Machine-learning estimates, not calculations

- film of Na2S5 (110) on BP (110): ML-r²SCAN+rVV10 work of separation per unit area 0.34 J m-2
- film of CuAl (001) on Mg3NF3 (100): ML-r²SCAN+rVV10 (remark: this method failed a lab check: work of separation) work of separation per unit area 1.34 J m-2
- film of NbAu2 (10-10) on W2C (101): ML-r²SCAN+rVV10 work of separation per unit area 5.5 J m-2
- W (110)/YB-terminated YB2 (11−21) (aluminium diboride type) interface: ML-r²SCAN+rVV10 (remark: this method has passed no lab check, and failed one on pairs that react) interface separation energy 4.48 J m-2